At the ML-DFT-r2SCAN level, SiHf on amorphous ZrO2 (remark: a learned potential made the glass; this method failed a lab check) shows an effective work function (EWF) of 3.79 eV.
At the ML-r2SCAN+rVV10 with HSE06 band edges level, MnS (100) deposited on BaSb₂O₆ (101̄2) shows a valence band discontinuity ΔEv (positive if higher in MnS) of 3.13 eV.